According to ML-r2SCAN, Sb1 Zr2 (I4/mmm) (remark: without LO-TO splitting) has an ω_max(Γ) of 237 cm^-1.

At the ML-r2SCAN+rVV10 level, ordered Zr0.5Ti0.5HOF (P21/c) (remark: without LO-TO splitting) shows an ω_max(Γ) of 2440 cm^-1.

According to ML-r2SCAN, lanthanum indate (P63cm) (remark: without LO-TO splitting) has an ω_max(Γ) of 610 cm^-1.

At the ML-r2SCAN level, Cr2 Ge1 O4 (P-31c) (remark: without LO-TO splitting) shows an ω_max(Γ) of 727 cm^-1.

According to ML-r2SCAN+U, Ga1 O6 Ta1 Ti1 (P42nm) (remark: without LO-TO splitting) has an ω_max(Γ) of 845 cm^-1.

According to ML-r2SCAN, Cr1 Se3 Th1 (Pnma) (remark: without LO-TO splitting) has an ω_max(Γ) of 246 cm^-1.

At the ML-HSE06 level, B2 Ba1 O6 Th1 (Pmc21) (remark: without LO-TO splitting) shows an ω_max(Γ) of 1362 cm^-1.

At the ML-r2SCAN level, Ni1 O4 Ti1 Zn1 (Imma) (remark: without LO-TO splitting) shows an ω_max(Γ) of 704 cm^-1.

According to ML-HSE06, ordered LuYGa0.5Al1.5O6 (P-1) (remark: without LO-TO splitting) has an ω_max(Γ) of 755 cm^-1.

At the ML-r2SCANh level, potassium pertechnetate (I41/a) (remark: without LO-TO splitting) shows an ω_max(Γ) of 980 cm^-1.

At the ML-r2SCAN+rVV10 level, VF3·3H2O (R3m) (remark: without LO-TO splitting) shows an ω_max(Γ) of 3425 cm^-1.

At the ML-r2SCAN0 level, Li2ZrF6 (P42/mnm) (remark: without LO-TO splitting) shows an ω_max(Γ) of 645 cm^-1.

According to ML-r2SCAN+rVV10, Hf1 O4 Sn2 (P42/mbc) (remark: without LO-TO splitting) has an ω_max(Γ) of 675 cm^-1.

At the ML-r2SCAN+U level, NaGdMgWO6 (P21) (remark: without LO-TO splitting) shows an ω_max(Γ) of 852 cm^-1.

According to ML-r2SCAN, Ba2MgTeS6 (R-3m) (remark: without LO-TO splitting) has an ω_max(Γ) of 405 cm^-1.

At the ML-r2SCAN+U level, Ca1 Fe2 O14 Sb4 (P-1) (remark: without LO-TO splitting) shows an ω_max(Γ) of 812 cm^-1.